Estimated by a model fitted to DFT

crystal; functional; remark; interfacial work of separation [J m-2]
Nb5B6(010) on trigonal La2O3(0001); ML-r2SCAN+rVV10; this method failed a lab check: work of separation; 2.2
CuPd(110) on Ga2O3(11−20) (corundum structure); ML-r2SCAN+rVV10; this method failed a lab check: a work of adhesion's change between two substrates; 1.4
Ag(110) on BaBr2(101); ML-r2SCAN+rVV10; this method failed a lab check: work of separation; 0.5
HfGe2(010) on La3TaO7(100); ML-r2SCAN+rVV10; this method failed a lab check: work of separation; 1
Tm(0001) on Pd7Se4(110); ML-r2SCAN+rVV10; -; 3.9
Nb2C(201) on YH2(111); ML-r2SCAN+rVV10; -; 2.5
Fe2O3(0001) on SeO2(100); ML-r2SCAN+rVV10; -; 0.5
Fe3O4(110) on PtAl(110); ML-r2SCAN+rVV10; -; 1.9
BaNb7O9(001) on NbFeSb(100); ML-r2SCAN+rVV10; this method failed a lab check: work of separation; 1.7
CaF2(111) on GeSe(100); ML-r2SCAN+rVV10; -; 0.3
Zr(10-11) on ZnIn2Se4(001); ML-r2SCAN+rVV10; this method failed a lab check: work of separation; 3
TaAs(001) on Cs2O(0001); ML-r2SCAN+rVV10; this method failed a lab check: work of separation; 0.5